According to ML-r²SCAN with HSE06 band edges, the Tb_i defect in tetragonal O4TaTb [I4_1/a, #88] (growth conditions giving the lowest defect formation energy) (remark: further charges may be stable) has a formation energy with Fermi level in mid gap of 3.10 eV.
At the ML-PBEsol level, the rhombohedral N16O9Ti15W(3-2-18) surface [R3, #146] shows a surface energy of 1.24 J/m².
At the ML-r²SCAN+rVV10 level, the HfC(100)/hexagonal MoTe2(0001) interface (remark: this method failed a lab check) shows a work of separation of 0.59 J/m².
According to ML-r2SCAN, the monoclinic BTe5Y6(100) surface [C2/m, #12] has an adsorption energy of H by r2SCAN of -0.66 eV.